ZnTe/Hg0.0625Zn0.9375Te heterojunction, strained to InP (001) by ML-HSE06 + SOC (remark: this method failed a lab check) => conduction band lineup (second layer measured from the first layer) -0.1 eV
In0.1875Ga0.8125As0.5625P0.4375/GaAs0.125P0.875 heterojunction, strained to GaAs (110) by ML-HSE06 + SOC (remark: this method failed a lab check) => conduction band lineup (second layer measured from the first layer) 0.1 eV
In0.1875Ga0.8125P/GaAs heterojunction, strained to GaAs (001) by ML-HSE06 + SOC (remark: this method failed a lab check) => conduction band lineup (second layer measured from the first layer) -0.2 eV
Ge0.9375Sn0.0625/GaAs on In0.125Ga0.875P(001) by ML-HSE06 + SOC (remark: this method failed a lab check) => conduction band lineup (second layer measured from the first layer) 0.2 eV
In0.5Ga0.5As/AlAs0.75P0.25 heterojunction, strained to GaAs0.5625P0.4375 (001) by ML-HSE06 + SOC (remark: this method failed a lab check) => conduction band lineup (second layer measured from the first layer) 0.2 eV
In0.1875Al0.6875Ga0.125As/Al0.9375Ga0.0625As heterojunction, strained to GaAs (110) by ML-HSE06 + SOC (remark: this method failed a lab check) => conduction band lineup (second layer measured from the first layer) 0.0 eV
In0.1875Al0.8125As/In0.9375Ga0.0625P heterojunction, strained to In0.25Ga0.75P (001) by ML-HSE06 + SOC (remark: this method failed a lab check) => conduction band lineup (second layer measured from the first layer) -0.2 eV
CdS0.1875Se0.8125/Al0.25Ga0.75As0.0625Sb0.9375 heterojunction, strained to GaSb (001) by ML-HSE06 + SOC (remark: this method failed a lab check) => conduction band lineup (second layer measured from the first layer) 0.8 eV
In0.625Ga0.375P/Si heterojunction, strained to Ge (110) by ML-HSE06 + SOC (remark: this method failed a lab check) => conduction band lineup (second layer measured from the first layer) -0.4 eV
CdS0.625Se0.375/GaAs0.8125Sb0.1875 on InAs(110) by ML-HSE06 + SOC (remark: this method failed a lab check) => conduction band lineup (second layer measured from the first layer) -0.2 eV
Si0.9375Ge0.0625/Si0.3125Ge0.6875 heterojunction, strained to Si0.03Ge0.97 (110) by ML-HSE06 + SOC (remark: this method failed a lab check) => conduction band lineup (second layer measured from the first layer) 0.4 eV
In0.3125Al0.6875P/In0.3125Al0.6875As heterojunction, strained to In0.625Al0.375As (001) by ML-HSE06 + SOC (remark: this method failed a lab check) => conduction band lineup (second layer measured from the first layer) 0.3 eV
Si0.90625Ge0.0625Sn0.03125/In0.0625Al0.8125Ga0.125As0.1875P0.8125 heterojunction, strained to Si (110) by ML-HSE06 + SOC (remark: this method failed a lab check) => conduction band lineup (second layer measured from the first layer) 0.1 eV
GaAs/In0.9375Al0.0625As0.5P0.5 heterojunction, strained to AlSb (001) by ML-HSE06 + SOC (remark: this method failed a lab check) => conduction band lineup (second layer measured from the first layer) 0.2 eV
AlSb/In0.125Al0.875As0.375Sb0.625 heterojunction, strained to GaSb (110) by ML-HSE06 + SOC (remark: this method failed a lab check) => conduction band lineup (second layer measured from the first layer) -0.1 eV
CdS0.375Se0.625/AlAs0.625Sb0.375 on In0.75Al0.25As(001) by ML-HSE06 + SOC (remark: this method failed a lab check) => conduction band lineup (second layer measured from the first layer) 0.9 eV
In0.1875Ga0.8125Sb/In0.9375Al0.0625As0.9375P0.0625 heterojunction, strained to InAs (001) by ML-HSE06 + SOC (remark: this method failed a lab check) => conduction band lineup (second layer measured from the first layer) -0.7 eV
Al0.1875Ga0.8125As0.4375P0.5625/AlAs0.5P0.5 heterojunction, strained to GaAs (001) by ML-HSE06 + SOC (remark: this method failed a lab check) => conduction band lineup (second layer measured from the first layer) -0.3 eV
GaSb/GaAs heterojunction, strained to GaSb (001) by ML-HSE06 + SOC (remark: this method failed a lab check) => conduction band lineup (second layer measured from the first layer) -0.7 eV
Si0.375Ge0.625/Ge0.9375Sn0.0625 heterojunction, strained to In0.375Al0.625As (001) by ML-HSE06 + SOC (remark: this method failed a lab check) => conduction band lineup (second layer measured from the first layer) 0.1 eV
In0.125Ga0.875As/Si0.9375Ge0.0625 heterojunction, strained to InP (001) by ML-HSE06 + SOC (remark: this method failed a lab check) => conduction band lineup (second layer measured from the first layer) -0.3 eV
In0.5Al0.5Sb/In0.8125Al0.1875As heterojunction, strained to In0.0625Al0.9375Sb (001) by ML-HSE06 + SOC (remark: this method failed a lab check) => conduction band lineup (second layer measured from the first layer) -1.1 eV
AlSb/In0.0625Al0.9375As heterojunction, strained to In0.875Ga0.125As (110) by ML-HSE06 + SOC (remark: this method failed a lab check) => conduction band lineup (second layer measured from the first layer) -0.3 eV
InP/GaAs0.5Sb0.5 heterojunction, strained to InP (110) by ML-HSE06 + SOC (remark: this method failed a lab check) => conduction band lineup (second layer measured from the first layer) 0.1 eV